Approximate values: calculated results with some random noise added.

In the approximate HSE description of an interfacial Cd impurity occupying the Al, Ga or In site in the In0.5Al0.5P-on-In0.5Ga0.5P(001) heterostructure (1.55×10¹⁴ per cm²), the site-energy difference ΔE (In0.5Al0.5P interior − In0.5Ga0.5P interior) is about 0.12 eV.
Within the approximate r²SCAN approximation, the dopant energy difference (Si0.5Ge0.5 interior minus Si interior) for Br (interstitial) at the boundary between the Si0.5Ge0.5 layer and the underlying Si(110) (1.19×10¹⁴ per cm²) (remark: another sort of site lies lower; the alloy is an ordered stand-in) takes the value about -0.2 eV.
Here the site-energy difference ΔE (In0.25Ga0.75As interior − GaAs interior) for the fluorine interstitial at the interface between In0.25Ga0.75As and the GaAs(001) substrate (1.56×10¹⁴ per cm²) is given by approximate HSE as -0.13 eV.
With exchange and correlation described by approximate r²SCAN, the dopant energy difference (Si0.5Ge0.5 interior minus Si interior) for Bi_Ge or Bi_Si at the Si0.5Ge0.5/Si(111) interface (1.95×10¹⁴ per cm²) (remark: the alloy is an ordered stand-in) is -0.1 eV.
Question: For substitutional Se on the As site at the Al0.25Ga0.75As/GaAs(001) interface (1.56×10¹⁴ per cm²), what is the site-energy difference ΔE (Al0.25Ga0.75As interior − GaAs interior) in approximate r²SCAN? Answer: about -0.06 eV.
Result for Te in place of Ge or Si at the interface of Si0.5Ge0.5 on Si(110) (1.19×10¹⁴ per cm²) (remark: the alloy is an ordered stand-in), approximate r²SCAN level, dopant energy difference (Si0.5Ge0.5 interior minus Si interior): 0.0 eV.
For the site-energy difference ΔE (In0.5Al0.5As interior − InP interior) for Sc substituting for Al or In at the In0.5Al0.5As/InP(001) interface (1.43×10¹⁴ per cm²), the approximate r²SCAN value is about 0.2 eV.
Our approximate r²SCAN estimate of the site-energy difference ΔE (AlN interior − GaN interior) for substitutional Te on the N site at the AlN/GaN(0001) interface (2.85×10¹⁴ per cm²) is about 1.38 eV.
With exchange and correlation described by approximate HSE, the partitioning energy (bulk Ge minus bulk Si) for the Ge/Si(110) heterojunction with F incorporated interstitially at the interface (1.59×10¹⁴ per cm²) is 0.29 eV.
If approximate HSE is used for the fluorine interstitial at the interface between In0.5Al0.5P and the In0.5Ga0.5P(001) substrate (1.55×10¹⁴ per cm²), the resulting site-energy difference ΔE (In0.5Al0.5P interior − In0.5Ga0.5P interior) is about -0.62 eV.
Modelling substitutional C on Ge or Si sites at the Si0.5Ge0.5/Ge(001) interface (1.55×10¹⁴ per cm²) (remark: the alloy is an ordered stand-in) with approximate r²SCAN, one finds that the dopant energy difference (Si0.5Ge0.5 interior minus Ge interior) is about -0.1 eV.
In approximate r²SCAN, the site-energy difference ΔE (In0.5Al0.5As interior − In0.5Ga0.5As interior) associated with substitutional C on the As site at the In0.5Al0.5As/In0.5Ga0.5As(001) interface (1.44×10¹⁴ per cm²) is -0.19 eV.
Density functional theory with approximate r²SCAN puts the dopant energy difference (Si0.5Ge0.5 interior minus Si interior) for Li (interstitial) at the boundary between the Si0.5Ge0.5 layer and the underlying Si(110) (1.19×10¹⁴ per cm²) (remark: the alloy is an ordered stand-in) at about -0.15 eV.
Applied to P incorporated on Ge or Si sites at the boundary between the Ge layer and the underlying Si(001) (1.69×10¹⁴ per cm²), approximate r²SCAN gives the partitioning energy (bulk Ge minus bulk Si) as about 0.41 eV.
The approximate HSE site-energy difference ΔE (In0.5Al0.5P interior − In0.5Ga0.5P interior) for an interfacial Zn impurity occupying the Al, Ga or In site in the In0.5Al0.5P-on-In0.5Ga0.5P(001) heterostructure (1.55×10¹⁴ per cm²) is about 0.2 eV.
Density functional theory with approximate HSE puts the energy to move the impurity from the Si0.75Ge0.25 interior to the silicon interior for the Si-on-Si0.75Ge0.25(001) heterojunction with S incorporated on an interfacial Ge or Si lattice site (1.66×10¹⁴ per cm²) (remark: the alloy is an ordered stand-in) at 0.1 eV.
As for Sb incorporated on Ge or Si sites at the boundary between the Ge layer and the underlying Si(110) (1.59×10¹⁴ per cm²), the partitioning energy (bulk Ge minus bulk Si) with approximate HSE comes out at about 0.05 eV.
The value we adopt for the approximate r²SCAN site-energy difference ΔE (In0.25Ga0.75As interior − GaAs interior) of the copper interstitial at the interface between In0.25Ga0.75As and the GaAs(001) substrate (1.56×10¹⁴ per cm²) is -0.38 eV.
